{"formula": "C₁₂H₈Ag₂NiN₈", "sg": "#15", "xc": "ML-r2SCAN+rVV10 shifted to the HSE06 gap", "refractive index at long wavelengths": 1.9}
{"formula": "Rb₂Ag₂TiTe₄", "sg": "#12", "xc": "ML-r2SCAN+rVV10", "electron density of states mass [m_e]": 2.4}